A Se<sub>Cl</sub> center in LaWO<sub>4</sub>Cl in P2<sub>1</sub>/c, monoclinic was studied in ML-r2SCAN with HSE06 band edges (remark: further charges may be stable), where its acceptor ionization energy (1-/0) equals 2.49 eV. A v<sub>O</sub> center in Gd<sub>2</sub>O<sub>2</sub>(O<sub>2</sub>) in C2/m, monoclinic was studied in ML-r2SCAN with HSE06 band edges (remark: further charges may be stable), where its acceptor ionization energy (1-/0) equals 2.58 eV. Sc on In's site in BiInTeS2 in P21/m was studied in ML-r2SCAN+rVV10 with HSE06 band edges (remark: further charges may be stable), where its acceptor ionization energy (1-/0) equals 1.71 eV. A Tb<sub>Al</sub> center in AlSb in P6<sub>3</sub>mc, hexagonal was studied in ML-r2SCAN+rVV10 with HSE06 band edges (remark: further charges may be stable; 4f levels left out), where its acceptor ionization energy (1-/0) equals 1.63 eV. A Li<sub>Sr</sub> center in SrNiO<sub>2</sub> in R-3m, rhombohedral was studied in ML-r2SCAN with HSE06 band edges (remark: further charges may be stable), where its acceptor ionization energy (1-/0) equals 0.75 eV. Within ML-r2SCAN with HSE06 band edges, a N<sub>S</sub> center in CdS<sub>2</sub> in Pa-3, cubic (remark: further charges may be stable) is found to have an acceptor ionization energy (1-/0) of 0.40 eV. A Mg<sub>Ga</sub> center in Sr<sub>3</sub>Ga<sub>2</sub>P<sub>4</sub> in C2/c, monoclinic was studied in ML-DFT-HSE06 (remark: further charges may be stable), where its acceptor ionization energy (1-/0) equals 0.02 eV. A Bi<sub>O</sub> center in Ga<sub>4</sub>NbO<sub>8</sub> in C2/m, monoclinic was studied in ML-DFT-HSE06 (remark: further charges may be stable), where its acceptor ionization energy (1-/0) equals 0.96 eV. Within ML-r2SCAN with HSE06 band edges, a v<sub>Ge</sub> center in Pt<sub>31</sub>GeS<sub>32</sub> in Imm2, orthorhombic (remark: further charges may be stable) is found to have an acceptor ionization energy (1-/0) of 0.44 eV. A C<sub>O</sub> center in Na<sub>2</sub>WO<sub>4</sub> in C2/c, monoclinic was studied in ML-r2SCAN with HSE06 band edges (remark: further charges may be stable), where its acceptor ionization energy (1-/0) equals 3.68 eV. An As<sub>S</sub> center in Cu<sub>2</sub>AlSiSeS<sub>3</sub> in Cm, monoclinic was studied in ML-DFT-HSE06 (remark: further charges may be stable), where its acceptor ionization energy (1-/0) equals 0.81 eV. Within ML-DFT-HSE06, a N<sub>O</sub> center in RaTa<sub>2</sub>O<sub>6</sub> in Cmcm, orthorhombic (remark: further charges may be stable) is found to have an acceptor ionization energy (1-/0) of 1.69 eV. Within ML-r2SCAN+rVV10 with HSE06 band edges, a N<sub>P</sub> center in Sr<sub>3</sub>P<sub>4</sub> in Fdd2, orthorhombic (remark: further charges may be stable) is found to have an acceptor ionization energy (1-/0) of 1.46 eV. Within ML-DD-RSH-CAM, a v<sub>P</sub> center in ordered In<sub>0.875</sub>Ga<sub>0.125</sub>P in F-43m, cubic (remark: further charges may be stable) is found to have an acceptor ionization energy (1-/0) of 1.21 eV. Within ML-r2SCAN with HSE06 band edges, a N<sub>O</sub> center in Zn<sub>4</sub>V<sub>2</sub>O<sub>9</sub> in P2<sub>1</sub>, monoclinic (remark: further charges may be stable) is found to have an acceptor ionization energy (1-/0) of 1.29 eV. A Zn<sub>Ga</sub> center in MgGa<sub>2</sub>SiAs<sub>4</sub> in I-42m, tetragonal was studied in ML-r2SCAN with HSE06 band edges (remark: further charges may be stable), where its acceptor ionization energy (1-/0) equals 0.01 eV. Ge on Bi's site in BiSb3O9 in P21/m was studied in ML-r2SCAN with HSE06 band edges (remark: further charges may be stable), where its acceptor ionization energy (1-/0) equals 2.34 eV. Within ML-DFT-HSE06, a v<sub>Te</sub> center in BeGa<sub>2</sub>Te<sub>4</sub> in I-4, tetragonal (remark: further charges may be stable) is found to have an acceptor ionization energy (1-/0) of 1.22 eV. A v<sub>Sr</sub> center in Li<sub>2</sub>SrP<sub>2</sub> in I4/mmm, tetragonal was studied in ML-DFT-HSE06 (remark: further charges may be stable), where its acceptor ionization energy (1-/0) equals 0.03 eV. Al on Mg's site in Cs4Mg3H10 in Cmce was studied in ML-DD-RSH-CAM (remark: further charges may be stable), where its acceptor ionization energy (1-/0) equals 5.08 eV. Cr on Te's site in SrTeO3·H2O in P21/c was studied in ML-DFT-HSE06 (remark: further charges may be stable), where its acceptor ionization energy (1-/0) equals 2.63 eV. Within ML-r2SCAN+rVV10 with HSE06 band edges, a v<sub>S</sub> center in ordered MgTe<sub>0.5</sub>S<sub>0.5</sub> in Cm, monoclinic (remark: further charges may be stable) is found to have an acceptor ionization energy (1-/0) of 2.84 eV. Within ML-r2SCAN with HSE06 band edges, a Sr<sub>Sc</sub> center in SrSc<sub>2</sub>Si<sub>3</sub>O<sub>10</sub> in P2<sub>1</sub>/m, monoclinic (remark: further charges may be stable) is found to have an acceptor ionization energy (1-/0) of 1.41 eV. Within ML-DFT-HSE06, an Al<sub>Ge</sub> center in alpha-Mg<sub>2</sub>GeO<sub>4</sub> (remark: further charges may be stable) is found to have an acceptor ionization energy (1-/0) of 1.34 eV.